Learned estimates of DFT results for known or invented materials:

double-layer AgC₂Se₂O₆Cl₆ by ML-r²SCAN+rVV10 (remark: this method failed a lab check) -> work of separation 0.194 J/m²
bilayer Ni2BiHf2 by ML-r²SCAN+rVV10 (remark: this method failed a lab check) -> work of separation 0.407 J/m²